formula  functional  remark  hole barrier from the first layer into the second [eV]
In$_{x}$Ga$_{1-x}$As (x = 0.5625)–AlSb heterointerface on a (001) GaAs substrate  ML-HSE06 with spin–orbit coupling  this method failed a lab check  -0.52